Compound, Method, Remark, Estimated E_g (Tauc) [eV]
amorphous Al53In47 oxynitride with 50% N, ML-r²SCAN with HSE06's shift, a learned potential made the glass; this method failed a lab check, 2.46
"melt-quenched amorphous Al–Te–Se (8 at.% Al, 18 at.% Te and 74 at.% Se)", ML-r²SCAN with HSE06's shift, a learned potential made the glass; this method failed a lab check, 1.02
melt-quenched amorphous germanium hafnium oxide (Hf/(Ge+Hf) = 0.22), ML-r²SCAN with HSE06's shift, a learned potential made the glass; this method failed a lab check, 4.87
melt-quenched amorphous Hf0.36Ti0.35Al0.29Ox, ML-r²SCAN with HSE06's shift, a learned potential made the glass; this method failed a lab check, 4.27
melt-quenched amorphous W0.48Al0.36Ta0.16Ox, ML-r²SCAN with HSE06's shift, a learned potential made the glass; this method failed a lab check, 4.27
melt-quenched amorphous Al0.5B0.2Zr0.16Ga0.14Ox, ML-r²SCAN with HSE06's shift, a learned potential made the glass; this method failed a lab check, 5.55
melt-quenched amorphous Al0.71Ta0.29Ox, ML-r²SCAN with HSE06's shift, a learned potential made the glass; this method failed a lab check, 5.00
"melt-quenched amorphous La-Hf-Zr-O-N (cation ratio La:Hf:Zr = 44:31:25, N/(N+O) = 0.45)", ML-r²SCAN with HSE06's shift, a learned potential made the glass; this method failed a lab check, 3.14
"melt-quenched amorphous In–As–Se (21 at.% In, 26 at.% As and 53 at.% Se)", ML-r²SCAN with HSE06's shift, a learned potential made the glass; this method failed a lab check, 1.35
"melt-quenched amorphous Cu–Ge–Te (3 at.% Cu, 3 at.% Ge and 94 at.% Te)", ML-r²SCAN with HSE06's shift, a learned potential made the glass; this method failed a lab check, 0.47
melt-quenched amorphous Zr0.62La0.26Y0.12Ox, ML-r²SCAN with HSE06's shift, a learned potential made the glass; this method failed a lab check, 5.21
"melt-quenched amorphous Ge–As–Se (16 at.% Ge, 23 at.% As and 61 at.% Se)", ML-r²SCAN with HSE06's shift, a learned potential made the glass; this method failed a lab check, 1.67